Estimated by a model fitted to DFT

We ran ML-predicted HSE06 on Cl on the As site paired with an As vacancy in zinc-blende GaAs and found that its binding energy (positive if they attract) (Cl_As(+2) + v_As(-1) → Cl_As–v_As(+1)) is 1.13 eV.

When the first-neighbour pair formed by a single Sc atom replacing Ti and a single Sb atom replacing Ti in rutile (TiO2) is calculated with surrogate HSE06, the binding energy (positive if they attract) (Sb_Ti(+1) + Sc_Ti(-1) → Sb_Ti–Sc_Ti(0)) is 0.04 eV.

When a complex of an Al_B substitution and Ta replacing a B atom in zinc-blende BAs is calculated with surrogate HSE06, the neutral binding energy is 0.09 eV.

We ran ML-estimated HSE06 on a nearest-neighbor pair of interstitial oxygen and scandium at an aluminum site in alpha-Al2O3 in R-3c and found that its energy gain upon Sc_Al(+1) + O_i(+1) → Sc_Al–O_i(+2) is 0.55 eV.

When a complex of substitutional Hf on the In site and Ca at a site normally held by In at nearest-neighbour separation in bixbyite In2O3 is calculated with ML-HSE06 (remark: shallow levels aren't counted), the thermodynamic +1/0 level above the valence band is 0.32 eV.

When the V_O defect immediately neighbouring one N atom in place of a host O atom in monoclinic HfO2 in P21/c is calculated with ML-estimated HSE06, the neutral-state association energy is 2.88 eV.

We ran estimated HSE06 on a single S atom replacing C paired with one O atom in place of a host Si atom at nearest-neighbour distance in 4H-SiC and found that its pair binding energy for a Fermi level at mid-gap is 2.05 eV.

We ran estimated r2SCAN on diffusing P interstitials in charge state +3 in WS2 (bulk 2H) and found that its migration barrier is 1.14 eV.

When the Mg-on-Zr substitution next to a vacant O site in Hf0.5Zr0.5O2 in hafnia's polar orthorhombic form, with Hf and Zr in alternate (001) planes is calculated with surrogate HSE06, the binding energy (positive if they attract) (between neutral defects) is 6.87 eV.

When the Hf_Ca substitutional defect and O on the F sublattice on neighbouring sites in fluorite CaF2 is calculated with estimated HSE06, the binding energy at E_F = the conduction band's bottom is 0.14 eV.

We ran surrogate HSE06 on the Al_Zn-Nb_Zn complex in zinc-blende ZnSe in F-43m and found that its E_B (neutral) is 0.55 eV.

We ran surrogate HSE06 on Zn on Si's site next to interstitial O in low quartz (SiO2) and found that its binding energy for E_F pinned at the valence band's top is 1.91 eV.

We ran estimated HSE06 on a complex of a Ti atom occupying a Mg site and Zn in place of one Mg atom in B1 MgO and found that its binding energy (positive if they attract) (between neutral defects) is 0.14 eV.

We ran ML-predicted HSE06 on Sn replacing an In atom beside La replacing an In atom in zinc-blende InP and found that its binding energy in the neutral charge state is 0.03 eV.

When a complex of one Si atom in place of a host Al atom and C substituting for As at nearest-neighbour separation in zinc-blende AlAs in F-43m is calculated with ML-predicted HSE06, the association energy for C_As(-1) + Si_Al(+1) → C_As–Si_Al(0) is 0.51 eV.

When Si on Zn's site next to interstitial N in wurtzite ZnO in P63mc is calculated with surrogate HSE06, the binding energy (positive if they attract) (Si_Zn(+2) + N_i(-1) → Si_Zn–N_i(+1)) is 1.78 eV.

When the B_Ti–V_Ti complex in C54 TiSi2 is calculated with estimated r2SCAN, the long-range migration barrier is 3.18 eV.

When interstitial Cl next to interstitial Fe in cubic Y2O3 in Ia-3 is calculated with ML-estimated HSE06 (remark: shallow levels aren't counted), the thermodynamic +2/+1 level above the valence band is 2 eV.

When a vacancy of Ge next to interstitial vanadium (V, which isn't a vacancy) in α-quartz GeO2 in P3121 is calculated with ML-DFT-HSE06 (remark: shallow levels aren't counted), the charge-state transition level (2−/3−) referenced to the VBM is 5.01 eV.

When a single O interstitial in the first coordination shell of O substituting for Se in 2H-WSe2 in P63/mmc is calculated with ML-estimated HSE06, the pair binding energy (O_Se(0) + O_i(0) → O_Se–O_i(0)) is 0.52 eV.

We ran ML-estimated HSE06 on the C_i-Cu_i complex in monoclinic ZrO2 (remark: shallow levels aren't counted) and found that its transition level above valence band (-1/-3) is 4.99 eV.

When the first-neighbour pair formed by Ta on the B sublattice and N on the B sublattice in hexagonal BN is calculated with ML-estimated HSE06, the binding energy (Fermi level at mid-gap) is 1.45 eV.

We ran ML-predicted HSE06 on an extra Na atom between lattice sites and the Na_i defect on neighbouring sites in diamond cubic Si in Fd-3m and found that its binding energy of the 0 complex is -0.03 eV.

We ran ML-estimated r2SCAN on W migration by the interstitial mechanism in CdTe in F-43m (zinc-blende, charge 0) and found that its migration barrier is 0.97 eV.